ML estimates for possibly hypothetical materials.

ML-r2SCAN run on C₃₄H₃₁NO₂ (space group P1) finished: r2SCAN gap without the coupling = 3.15 eV
ML-r2SCAN run on ZrYNb (space group Imma) finished: resistivity times mean free path = 13.9 ×10⁻¹⁶ Ω m²
ML-r2SCAN run on Th3Mn (space group Cmcm) finished: resistivity times mean free path along worst axis = 23.8 ×10⁻¹⁶ Ω m²
ML-r²SCAN shifted to the HSE06 gap run on Rb3InNb2O8 (space group P-3m1) finished: refractive index at 589 nm (across c) = 1.82